Output of a DFT surrogate for known or invented materials (not simulated directly).

cubic CdSe [F-43m], Vac_Se defect by ML-DD-RSH-CAM (remark: further charges may be stable) -> (0/1+) thermodynamic transition level above the valence band edge 1.6 eV
MgWO4 [P2/c], Sm on Mg's site by ML-r2SCAN with HSE06 band edges (remark: further charges may be stable; 4f levels left out) -> (0/1+) thermodynamic transition level above the valence band edge 4.1 eV
orthorhombic Mn3BaS4 [Cmc2_1], Mn_i defect by ML-HSE06 hybrid DFT (remark: further charges may be stable) -> (0/1+) thermodynamic transition level above the valence band edge 2.4 eV
monoclinic Co4Ge3Se4S3 [C2/m], vanadium on the cobalt site by ML-r2SCAN with HSE06 band edges (remark: further charges may be stable) -> (0/1+) thermodynamic transition level above the valence band edge 0.4 eV